{"compound": "TaAl on amorphous ZrO2", "method": "ML-r2SCAN meta-GGA", "remark": "a learned potential made the glass", "work of separation with slabs frozen at the interface geometry [J/m^2]": 2.38}